Surrogate-model predictions

Calculations on TaB(001) on top of SiTe2(01-11) with ML-estimated r2SCAN+rVV10 yield a work of separation W_sep of 2.64 J m-2.
With ML-estimated r2SCAN+rVV10, we obtain for TmAu(111) on top of PaN(100) a work of separation W_sep of 2.11 J m-2.
Calculations on Pa(101) on top of PbSe(100) with ML-estimated r2SCAN+rVV10 (remark: this method failed a lab check: work of separation) yield a work of separation W_sep of 2.29 J m-2.
With ML-estimated r2SCAN+rVV10, we obtain for RuAl(110)/KBr(001) (remark: this method failed a lab check: a work of adhesion's change between two substrates) a work of separation W_sep of 0.48 J m-2.
Calculations on P21/m MoTe2(001) on Pnma GeS(100) with ML-estimated r2SCAN+rVV10 (remark: this method failed a lab check: work of separation) yield a work of separation W_sep of 0.33 J m-2.
With ML-estimated r2SCAN+rVV10, we obtain for Na(100) on top of TiSe2(0001) a work of separation W_sep of 1.13 J m-2.
Calculations on YB6(110) on top of YGe(010) with ML-estimated r2SCAN+rVV10 yield a work of separation W_sep of 2.47 J m-2.
Calculations on Nb(110) on top of LaTe(100) with ML-estimated r2SCAN+rVV10 yield a work of separation W_sep of 1.88 J m-2.
With ML-estimated r2SCAN+rVV10, we obtain for ScNiSb(110) on top of InF3(10-14) a work of separation W_sep of 2.32 J m-2.
With ML-estimated r2SCAN+rVV10, we obtain for Mg(10-10) on top of Cu2HgSiSe4(110) (remark: this method failed a lab check: work of separation) a work of separation W_sep of 0.98 J m-2.
Calculations on Au(110) on top of KH(110) with ML-estimated r2SCAN+rVV10 (remark: this method failed a lab check: work of separation) yield a work of separation W_sep of 1.36 J m-2.
Calculations on tetragonal HfO2(001) on top of MgSiN2(010) with ML-estimated r2SCAN+rVV10 yield a work of separation W_sep of 3.05 J m-2.
Calculations on ZnO(10-10) on top of NaMgF3(010) with ML-estimated r2SCAN+rVV10 yield a work of separation W_sep of 0.97 J m-2.
With ML-estimated r2SCAN+rVV10, we obtain for Ti(0001)/Nb2C(01−11) (remark: this method has passed no lab check, and failed one on pairs that react) a work of separation W_sep of 4.32 J m-2.
With ML-estimated r2SCAN+rVV10, we obtain for SiO2(001) (I-42d) on top of Ca2Si(001) a work of separation W_sep of 2.47 J m-2.
With ML-estimated r2SCAN+rVV10, we obtain for B6P(0001) on top of SrZnO2(001) a work of separation W_sep of 2.93 J m-2.
Calculations on Fm-3m HfN(100) on Cmcm ZrSi2(010) with ML-estimated r2SCAN+rVV10 yield a work of separation W_sep of 2.66 J m-2.
With ML-estimated r2SCAN+rVV10, we obtain for Cu(100) on top of Nb2Se(001) a work of separation W_sep of 1.71 J m-2.
With ML-estimated r2SCAN+rVV10, we obtain for P63/mmc ScAl3C3(0001) on F-43m ZnSe(100) a work of separation W_sep of 2.37 J m-2.
With ML-estimated r2SCAN+rVV10, we obtain for P-6m2 TaN(11-20) on R-3m PdCoO2(01-15) a work of separation W_sep of 3.74 J m-2.
With ML-estimated r2SCAN+rVV10, we obtain for PtTe2(0001) on top of TaAs(103) a work of separation W_sep of 0.61 J m-2.
Calculations on Cs2ZrCl6(110) on top of InAs(110) with ML-estimated r2SCAN+rVV10 yield a work of separation W_sep of 0.16 J m-2.
With ML-estimated r2SCAN+rVV10, we obtain for Ta2O5(100) on top of Ba3As2O8(0001) a work of separation W_sep of 0.6 J m-2.
Calculations on LaCu2(0001) on top of bcc W(100) with ML-estimated r2SCAN+rVV10 yield a work of separation W_sep of 4.33 J m-2.